At the ML-r2SCAN+U level, SrMnTeO6 [P-31c] shows a CBM effective mass of 9 m0. According to ML-r2SCAN+rVV10, CsAgMgI<sub>4</sub> [P2<sub>1</sub>/m, monoclinic] has a CBM effective mass of 0.3 m0. According to ML-r2SCAN+rVV10, Sr4SnTe5 [I4] has a CBM effective mass of 0.3 m0. According to ML-r2SCAN, without spin-orbit coupling, over all directions, Y<sub>2</sub>Al<sub>2</sub>Ge<sub>3</sub>O<sub>12</sub> [Pnc2, orthorhombic] has a CBM effective mass of 0.4 m0. According to ML-r2SCAN+rVV10, K2YP2O7 [C2] has a CBM effective mass of 1.0 m0. At the ML-r2SCAN+rVV10 level, N<sub>30</sub>H<sub>28</sub>O<sub>4</sub>As<sub>4</sub> [P-1, triclinic] shows a CBM effective mass of 6 m0. According to ML-r2SCAN+rVV10, Si<sub>3</sub>O<sub>4</sub>N<sub>2</sub>H<sub>2</sub> [Cc, monoclinic] has a CBM effective mass of 0.5 m0. According to ML-r²SCAN, Sr2AlO3F [P4/nmm] has a CBM effective mass of 0.5 m0.